Estimates for ideal, clean interfaces

Compound	Method	Work of separation [J/m²]
P-3m1 PtTe2(0001) on Im-3m Mo(111)	estimated r2SCAN+rVV10	2.12
TmMg (100) (Pm3̄m)/V₃Ge (110) (Pm3̄n) junction	estimated r2SCAN+rVV10	3.28